Surrogate-model predictions

Crystal, Theory, Remark, Work of separation [J/m²]
Fm-3m thorium monophosphide (100)/I-42d zinc tin arsenide (100) stack, ML-predicted r²SCAN+rVV10, this method failed a lab check: work of separation, 1.43
Pnnm ruthenium diantimonide (010)/I4_1/amd yttrium phosphate (110) stack, ML-predicted r²SCAN+rVV10, -, 0.4
P4/mmm PdHg(101)/F-43m copper(I) iodide (100) stack, ML-predicted r²SCAN+rVV10, this method failed a lab check: work of separation, 0.69
Fm-3m erbium arsenide (100)/Fm-3m potassium hydride (110) stack, ML-predicted r²SCAN+rVV10, this method failed a lab check: work of separation, 0.58
Pm-3m YMg(110)/Pmmn Ag3Sn(100) stack, ML-predicted r²SCAN+rVV10, -, 2.19
Pm-3m LaMg(100)/Im-3m tantalum(111) stack, ML-predicted r²SCAN+rVV10, -, 2.86
P-4m2 AlInP2(100) [zincblende (110)]/I-42d copper aluminum disulfide (101) stack, ML-predicted r²SCAN+rVV10, -, 1.11
R-3m PdCoO2(01-15)/P6_3/mmc manganese arsenide (10-10) stack, ML-predicted r²SCAN+rVV10, -, 1.87
C2/m gallium oxide (100)/I4/mmm Na4OI2(001) stack, ML-predicted r²SCAN+rVV10, -, 0.3
interface between osmium(0001) and lanthanum gallate (010), ML-predicted r²SCAN+rVV10, this method failed a lab check: a work of adhesion's change between two substrates, 2.44
Pm-3m SrTl(100)/P6_3/mmc BaAgSb(10-10) stack, ML-predicted r²SCAN+rVV10, this method failed a lab check: work of separation, 0.94
I4/mcm Zr2Ni(110) on P42/mnm RuO2(110), ML-predicted r²SCAN+rVV10, -, 6.19
P-4m2 Ga2AsP(112) [zincblende (110)] on Pnma LaAsTe(001), ML-predicted r²SCAN+rVV10, -, 0.62
P-3m1 magnesium chloride (0001)/Fm-3m K2Pt(111) stack, ML-predicted r²SCAN+rVV10, -, 0.18
Pm-3m LaSn3(110) on Pm-3m ScPd3(111), ML-predicted r²SCAN+rVV10, -, 2.39
I-42m V3S(110)/Pm-3n Mo3Ge(100) stack, ML-predicted r²SCAN+rVV10, -, 3.78
P4/mbm V3B2(110)/P2/c scandium niobate (110) stack, ML-predicted r²SCAN+rVV10, this method failed a lab check: work of separation, 2.73
P-31m ditantalum nitride (10-10)/Pnma iron monoboride (001) stack, ML-predicted r²SCAN+rVV10, -, 3.93
Pnma La2TiO5(001)/Fm-3m potassium telluride (110) stack, ML-predicted r²SCAN+rVV10, -, 0.86
Cmcm CrB(111) on F-43m AlAs(110), ML-predicted r²SCAN+rVV10, this method failed a lab check: work of separation, 1.78
interface between rhodium(111) and molybdenum monoboride (110), ML-predicted r²SCAN+rVV10, "this method has passed no lab check, and failed one on pairs that react", 4.65
I4/m Ti4O5(001)/I4_1md niobium arsenide (001) stack, ML-predicted r²SCAN+rVV10, -, 3.15
P6_322 nickel nitride (0001)/P6_3/mmc scandium oxysulfide (0001) stack, ML-predicted r²SCAN+rVV10, this method failed a lab check: work of separation, 1.43
Zn(0001) on LiAlO2(100) (γ-LiAlO2 structure), ML-predicted r²SCAN+rVV10, this method failed a lab check: a work of adhesion's change between two substrates, 0.42
interface between cerium(111) and polar orthorhombic hafnia-structured hafnium oxide (210), ML-predicted r²SCAN+rVV10, this method failed a lab check: a work of adhesion's change between two substrates, 1.95
Pm-3m Ba3SnO(110)/F-43m zinc selenide (110) stack, ML-predicted r²SCAN+rVV10, this method failed a lab check: work of separation, 1
P-43m copper niobium sulfide (110)/F-43m ErAuSn(110) stack, ML-predicted r²SCAN+rVV10, -, 1.44
Im-3m radium(100)/Pm-3m YPd3(100) stack, ML-predicted r²SCAN+rVV10, -, 2.19
R-3 Mo3Te4(10-11) on P42/mnm MgH2(110), ML-predicted r²SCAN+rVV10, this method failed a lab check: work of separation, 0.62
Pm-3m Ti3AlN(100)/Fm-3m potassium telluride (111) stack, ML-predicted r²SCAN+rVV10, this method failed a lab check: work of separation, 0.47
I4/m Ti4O5(100)/Cmcm Nb2B3(010) stack, ML-predicted r²SCAN+rVV10, -, 2.92
Fm-3m praseodymium nitride (100)/P4mm barium titanate (100) stack, ML-predicted r²SCAN+rVV10, -, 1.5